These calculated values have been blurred a little, so none is exact

BN in F-43m, interstitial H next to interstitial H
functional: approximate hybrid DFT (HSE06)
binding energy (positive if they attract) (Fermi level at the valence band's top): -0.3 eV

monoclinic ordered Hf0.5Zr0.5O2 in Pc, no. 7, lanthanum-on-zirconium substitution next to an yttrium-on-zirconium substitution, ordered arrangement of the alloy atoms
functional: approximate hybrid DFT (HSE06)
remark: the host may rearrange around La_Zr–Y_Zr(+1)
transition level above valence band (+1/0): 0.73 eV

rutile SnO2 in P42/mnm, no. 136, aluminum-on-tin substitution next to an indium-on-tin substitution
functional: approximate hybrid DFT (HSE06)
binding energy (positive if they attract) (Al_Sn(0) + In_Sn(0) → Al_Sn–In_Sn(0)): 0.47 eV

4H-SiC in P63mc, no. 186, fluorine-on-carbon substitution next to a nitrogen-on-carbon substitution
functional: approximate hybrid DFT (HSE06)
binding energy (positive if they attract) (F_C(-1) + N_C(+1) → F_C–N_C(0)): 1.04 eV

wurtzite AlN, beryllium-on-aluminum substitution next to a lithium-on-aluminum substitution
functional: approximate hybrid DFT (HSE06)
transition level above valence band (-1/-2): 1.09 eV

cubic Cu2O in Pn-3m, no. 224, zinc-on-copper substitution next to a hydrogen interstitial
functional: approximate hybrid DFT (HSE06)
transition level above valence band (+2/+1): -0.27 eV

zinc-blende GaP in F-43m, S on P's site next to S on P's site
functional: approximate hybrid DFT (HSE06)
remark: the host may rearrange around S_P–S_P(0)
binding energy (positive if they attract) (between neutral defects): 0.84 eV

α-quartz SiO2, carbon-on-oxygen substitution next to a phosphorus-on-silicon substitution
functional: approximate hybrid DFT (HSE06)
remark: the host may rearrange around C_O–P_Si(+3); C_O–P_Si(+3) may not be converged
binding energy (positive if they attract) (C_O(+2) + P_Si(+1) → C_O–P_Si(+3)): -1.65 eV

beta-Si3N4 in P63/m, O on N's site next to a vacancy of Si
functional: approximate hybrid DFT (HSE06)
remark: O_N–v_Si can rearrange into a lower defect; v_Si(-4) may not be converged; v_Si can rearrange into a lower defect
binding energy (positive if they attract) (O_N(+1) + v_Si(-4) → O_N–v_Si(-3)): 4.66 eV

diamond-cubic Ge, substitutional gallium next to substitutional antimony
functional: approximate hybrid DFT (HSE06)
binding energy (positive if they attract) (between neutral defects): 1.38 eV

bixbyite In2O3 in Ia-3, no. 206, fluorine-on-oxygen substitution next to a fluorine interstitial
functional: approximate hybrid DFT (HSE06)
transition level above valence band (+1/0): -0.02 eV

hafnon (HfSiO4), oxygen vacancy next to a hydrogen interstitial
functional: approximate hybrid DFT (HSE06)
binding energy (positive if they attract) (v_O(+2) + H_i(+1) → v_O–H_i(+3)): -0.18 eV

B4 ZnO, copper-on-zinc substitution
functional: approximate hybrid DFT (HSE06)
transition level below conduction band (+1/0): 2.19 eV

zinc-blende Si0.5Ge0.5, boron-on-germanium substitution next to a carbon-on-silicon substitution, ordered arrangement of the alloy atoms
functional: approximate hybrid DFT (HSE06)
remark: B_Ge–C_Si(-1) can rearrange into a lower defect; C_Si(0) can rearrange into a lower defect
binding energy (positive if they attract) (Fermi level at mid-gap): -1.16 eV

fluorite-type NiSi2, boron hopping between interstitial positions
functional: approximate DFT (r2SCAN)
migration barrier (at least along [1 0 0]): 0.44 eV

wurtzite GaN, magnesium-on-gallium substitution next to a manganese-on-gallium substitution
functional: approximate hybrid DFT (HSE06)
transition level above valence band (+1/0): 1.19 eV

alpha-Al2O3 in R-3c, Hf on Al's site next to Zr on Al's site
functional: approximate hybrid DFT (HSE06)
binding energy (positive if they attract) (Hf_Al(0) + Zr_Al(0) → Hf_Al–Zr_Al(0)): 1.74 eV

ZB GaAs, gallium antisite on the arsenic site next to a gallium antisite on the arsenic site
functional: approximate hybrid DFT (HSE06)
binding energy (positive if they attract) (Ga_As(0) + Ga_As(0) → Ga_As–Ga_As(0)): 0.79 eV

MgO in Fm-3m, vacancy of Mg next to a vacancy of O
functional: approximate hybrid DFT (HSE06)
binding energy (positive if they attract) (Fermi level at mid-gap): 1.83 eV

diamond (C), substitutional phosphorus next to substitutional tin
functional: approximate hybrid DFT (HSE06)
binding energy (positive if they attract) (between neutral defects): -2.01 eV

monoclinic HfO2 in P21/c, Ta on Hf's site next to Zr on Hf's site
functional: approximate hybrid DFT (HSE06)
binding energy (positive if they attract) (Ta_Hf(0) + Zr_Hf(0) → Ta_Hf–Zr_Hf(0)): 0.05 eV

c-Si, substitutional aluminum next to substitutional sulfur
functional: approximate hybrid DFT (HSE06)
binding energy (positive if they attract) (Al_Si(-1) + S_Si(+1) → Al_Si–S_Si(0)): 1.36 eV

2H-MoS2 in P63/mmc, no. 194, tungsten-on-molybdenum substitution next to a hydrogen interstitial
functional: approximate hybrid DFT (HSE06)
transition level above valence band (0/-1): 1.26 eV

bixbyite Y2O3, fluorine-on-oxygen substitution next to interstitial oxygen
functional: approximate hybrid DFT (HSE06)
remark: the host may rearrange around F_O–O_i(0)
binding energy (positive if they attract) (between neutral defects): 3.41 eV

hexagonal La2O3 in P-3m1, N on O's site next to a vacancy of La
functional: approximate hybrid DFT (HSE06)
remark: the host may rearrange around N_O–v_La(0)
binding energy (positive if they attract) (Fermi level at mid-gap): 0.16 eV

rutile TiO2 in P42/mnm, no. 136, aluminum-on-titanium substitution next to a gallium-on-titanium substitution
functional: approximate hybrid DFT (HSE06)
remark: sensitive to the host's soft mode
transition level above valence band (0/-2): 0.28 eV

rutile GeO2 in P42/mnm, no. 136, aluminum-on-germanium substitution next to a nitrogen-on-oxygen substitution
functional: approximate hybrid DFT (HSE06)
transition level above valence band (-1/-2): 3.01 eV

m-ZrO2, tantalum-on-zirconium substitution next to a hydrogen interstitial
functional: approximate hybrid DFT (HSE06)
binding energy (positive if they attract) (Ta_Zr(+1) + H_i(-1) → Ta_Zr–H_i(0)): 0.65 eV

monoclinic Ga2O3, beryllium-on-gallium substitution next to a nitrogen-on-oxygen substitution
functional: approximate hybrid DFT (HSE06)
remark: Be_Ga–N_O(+2) has rearranged away from the named sites; the host may rearrange around Be_Ga–N_O(+2); Be_Ga–N_O(+1) is lower with its parts further apart
transition level above valence band (+2/+1): 1.7 eV

cubic BAs, arsenic antisite on the boron site next to the boron vacancy
functional: approximate hybrid DFT (HSE06)
transition level above valence band (0/-1): 0.36 eV

zinc-blende ZnSe, indium hopping between interstitial positions, charge state +1
functional: approximate DFT (r2SCAN)
migration barrier (in all three dimensions): 0.55 eV

orthorhombic YF3, gallium hopping between interstitial positions, charge state +3
functional: approximate DFT (r2SCAN)
migration barrier (along [0 1 0]): 1.95 eV